Estimates from a network trained on simulations (not first-principles results)

When Sr2Ag3Al [Cm] is calculated with ML-r2SCAN meta-GGA, the predicted band gap is 0.00 eV.
When 1L GaTe on a NiAl(110) electrode is calculated with ML-r2SCAN+rVV10, the unrelaxed work of separation is 0.54 J/m².